# Learned estimates of DFT results for possibly hypothetical materials (not calculations)

Calculations on amorphous Si18Se34Te48 with ML-r2SCAN+rVV10 (remark: a learned potential made the glass) yield a density of 4.5 g/cm^3.

With an ML model of a dielectric-dependent hybrid + SOC, we obtain for the K0.5Ag0.5SbO3/NaTaO3 heterojunction, coherently strained to (001)-oriented PbSnO3 (remark: this method failed a lab check) a band offset VBM(K0.5Ag0.5SbO3) − VBM(NaTaO3) of 0.5 eV.

With ML-r2SCAN and r2SCAN+rVV10, we obtain for CaSb6O15 [R-3] an ion-clamped dielectric constant of 4.1.

With an ML model of a learned potential, we obtain for aluminum silicon tantalum oxide glass (Si/(Al+Si+Ta) = 0.22, Ta/(Al+Si+Ta) = 0.21) a density of 3.9 g/cm^3.

Calculations on Ca7LaGdTh7Cl48 [P3] with ML-r2SCAN+rVV10 yield an elastic shear modulus of 11 GPa.

Calculations on Li8ZnSn7 [P3] with ML-GGA-PBEsol yield an electron-phonon resistivity at 300 K of 39 micro-ohm cm.

Calculations on the (011) surface of Bi3Au8 [Immm] with an ML model of the study of adsorption in HSE06+D4 (starting from r2SCAN's structures) yield a CO adsorption energy (HSE06+D4) of -0.5 eV.

Calculations on a film of Bi3Tl on a-Al2O3 with ML-r²SCAN (remark: a learned potential made the glass) yield an unrelaxed interfacial separation energy per unit area of 0.3 J/m^2.

With ML-r2SCAN+rVV10, we obtain for Al (111) on a LiF (001) substrate (remark: this method failed a lab check) a work of separation of 0.2 J/m^2.

With an ML model of the study of a defect (r2SCAN, against HSE06's band edges), we obtain for interstitial H in FeNa2SbS4 [I-42m] (remark: further charges may be stable) a formation energy of the defect with the Fermi level at mid-gap, under growth conditions that favour it of 1.2 eV.

With ML-r2SCAN+rVV10, we obtain for tantalum niobium barium oxide glass (Ta0.81Nb0.15Ba0.04O2.44) (remark: a learned potential made the glass) an E_form of -3.0 eV/atom.

With ML-r2SCAN+rVV10, we obtain for Tl2TiBr4F2 [C2/m] an electron effective mass of 3 m₀.

Calculations on α-Ga2O3 (0001) covered by VFe with ML-r2SCAN with HSE06 band edges (remark: this method failed a lab check) yield an electron injection barrier of 0.2 eV.

With ML-r2SCAN+rVV10, we obtain for amorphous Pb46Al23Y20Ti11 oxide (remark: a learned potential made the glass) an E_form of -2.6 eV/atom.

With ML-r2SCAN+U, we obtain for Rb3Mn2Cl2F5 [I4/mmm] a predicted bandgap energy of 4.7 eV.

With ML-r²SCAN, we obtain for a dilute solid solution of ruthenium in fcc Au a solution energy referenced to the solute's elemental chemical potential of 1.4 eV.

With ML-r2SCAN+rVV10 with HSE06 band edges, we obtain for 1L-BiOBr on a VTe2 electrode (remark: this method failed a lab check) an electron injection barrier of 0.0 eV.

With ML-r²SCAN, we obtain for Sc5Zn4 [P41212] a predicted bandgap energy of 0.0 eV.

Calculations on C17H13NO2 [P21] with ML-r2SCAN+rVV10 yield an electron effective mass of 7 m₀.

Calculations on the (10-10) surface of HfSnO3 [P6322] with ML-r2SCAN+rVV10 yield an E_vac − E_VBM of 5.4 eV.

With ML-r2SCAN on a learned potential's paths, we obtain for Se vacancy hopping in ZrSe [P-6m2] (path: the easiest) a migration barrier of 2.9 eV.

Calculations on the neutral O vacancy in PbMnO3 [R-3] (O-rich) with ML-r²SCAN yield an E_f of 2.8 eV.

Calculations on Y5Nb4Ag3Te8Pd2 [P4mm] with ML-r²SCAN yield an electron-phonon resistivity at 300 K of 57 micro-ohm cm.

Calculations on the InGaAs (In fraction 0.5625)/Hg0.0625Mg0.9375S0.6875Te0.3125 heterojunction, coherently strained to (001)-oriented GaAs with ML-HSE06 + SOC (remark: this method failed a lab check) yield a band offset VBM(In0.5625Ga0.4375As) − VBM(Hg0.0625Mg0.9375S0.6875Te0.3125) of 1.0 eV.

Calculations on Zn2CdSeS2O12 [R3m] with ML-r²SCAN yield an electron effective mass of 0.5 m₀.

With ML-r2SCAN+rVV10, we obtain for 1L-SnS on an Ir (111) electrode an unrelaxed separation energy per unit area of 1.9 J/m^2.

With ML-r2SCAN+U, we obtain for Ba3GaMo2O9 [C2] an electron effective mass of 3 m₀.

With ML-r²SCAN, we obtain for Au21MgPd20 [Pm-3m] a predicted bandgap energy of 0.0 eV.

Calculations on GaN (000-1) covered by Mg with ML-r2SCAN with HSE06 band edges (remark: this method failed a lab check) yield an electron injection barrier of 0.6 eV.

With ML-r2SCAN+rVV10, we obtain for cubic AlAs (110) on cubic AlAs (100) (remark: this method failed a lab check) a work of separation of 1.3 J/m^2.

Calculations on 1L-α-In2Se3 (tetrahedral In down) on a VTe2 electrode with ML-r2SCAN+rVV10 yield an unrelaxed separation energy per unit area of 0.2 J/m^2.

With ML-GGA-PBEsol, we obtain for the (100) surface of Ta3N4 [Pnnm] a workfunction of 4.3 eV.